Al2PAs (P-4m2); ML-r²SCAN+rVV10; density 3.09 g/cm³